Estimated by a model fitted to DFT

We ran ML-predicted HSE06 on Fe on Ga's site next to Ge on Ga's site in InGaZnO4 [P2/m] (an ordered alloy) and found that its charge-conserving binding energy for Fe_Ga(-1) + Ge_Ga(+1) → Fe_Ga–Ge_Ga(0) is 0.45 eV.

When Li_i^+1 in WS2 (bulk 2H) is calculated with ML-predicted HSE06, the migration barrier is 0.45 eV.

We ran surrogate HSE06 on a nearest-neighbor pair of Ge at a Si site and substitutional Be on the Si sublattice in α-quartz SiO2 (remark: shallow levels aren't counted) and found that its ε(0/-1) above the valence band maximum is 2.15 eV.

When a single Zn atom replacing Zr immediately neighbouring the O interstitial in monoclinic ZrO2 is calculated with estimated HSE06 (remark: shallow levels aren't counted), the +2/+1 charge-state transition energy above the VBM is 0.84 eV.

We ran ML-estimated HSE06 on a complex of La at a W site and Zn on the W site in 2H-WSe2 and found that its binding energy with pair and constituents neutral is 1.34 eV.

We ran ML-HSE06 on a nearest-neighbor pair of La in place of one Ge atom and substitutional Ga on the Ge sublattice in rutile GeO2 and found that its binding energy of the neutral pair is 1.03 eV.

We ran estimated HSE06 on the Co_i-Cu_i complex in zinc-blende GaAs [F-43m] and found that its binding energy (positive if they attract) (Co_i(+1) + Cu_i(-1) → Co_i–Cu_i(0)) is 0.69 eV.

We ran ML-HSE06 on a complex of an As_Al substitution and a Ga_Al substitution in alpha-Al2O3 and found that its binding energy (positive if they attract) (As_Al(-2) + Ga_Al(-2) → As_Al–Ga_Al(-4)) is -0.56 eV.

We ran surrogate HSE06 on the nearest-neighbour pair of Mg at a site normally held by Ca and Sr on the Ca sublattice in CaF2 [Fm-3m] and found that its binding energy of the 0 complex is 0.22 eV.

We ran ML-predicted HSE06 on a complex of K replacing a Si atom and an extra, interstitial Ni atom in SiGe, ordered as zinc blende (the real alloy is random) and found that its complex binding energy for total charge 0 is 0.74 eV.

We ran estimated HSE06 on a complex of substitutional Br on the Te sublattice and a N_i interstitial in zinc-blende CdTe and found that its pair binding energy at total charge 0 is 0.81 eV.

We ran surrogate HSE06 on Re at a site normally held by Ga next to the Sn_Ga substitutional defect in β-Ga2O3 (remark: shallow levels aren't counted) and found that its thermodynamic +2/+1 level above the valence band is 3.26 eV.

When nitrogen migration by the interstitial mechanism in SiC [P63mc] (4H, charge +1) is calculated with ML-predicted HSE06, the migration enthalpy is 2.52 eV.

We ran ML-estimated HSE06 on the nearest-neighbour configuration of the Mg_Ga substitutional defect and a vacancy on the P sublattice in 3C-GaP and found that its charge-conserving binding energy for Mg_Ga(-1) + v_P(0) → Mg_Ga–v_P(-1) is 0.8 eV.

When the nearest-neighbour pair of the B_Ge substitutional defect and the Li-on-Ge substitution in diamond-cubic Ge [Fd-3m] is calculated with surrogate HSE06, the binding energy of the complex formed via B_Ge(-1) + Li_Ge(-1) + 2 h⁺ → B_Ge–Li_Ge(0) is 0.23 eV.

We ran ML-HSE06 on Si at a site normally held by S in the first coordination shell of the Zn monovacancy in zinc-blende ZnS [F-43m] (remark: shallow levels aren't counted) and found that its ε(0/-2) − E_V is 1.82 eV.